Cs4TlBi3O8 in #1 by ML-r2SCAN shifted to the HSE06 gap → direct absorption at 589 nm 0.0 per μm
Ba2YFeS5 in #36 by ML-r2SCAN+U shifted to the HSE06 gap → direct absorption at 589 nm 0.1 per μm
AgAl5Te8 in #111 by ML-r2SCAN+rVV10 shifted to the HSE06 gap → direct absorption at 589 nm 0.7 per μm
Ca2TiS2O2 in #173 by ML-r2SCAN shifted to the HSE06 gap → direct absorption at 589 nm 0.0 per μm
Hg4Zn3BeSe8 in #189 by ML-r2SCAN+rVV10 shifted to the HSE06 gap → direct absorption at 589 nm 6.8 per μm
KGeSbTe3 in #156 by ML-r2SCAN shifted to the HSE06 gap + SOC → direct absorption at 589 nm 57.3 per μm
Cs2YNpO6 in Fm-3m by ML-r2SCAN shifted to the HSE06 gap + SOC → direct absorption at 589 nm 0.1 per μm
Cs5NiSn3Bi2 in #42 by ML-r2SCAN+rVV10 shifted to the HSE06 gap → direct absorption at 589 nm 34.5 per μm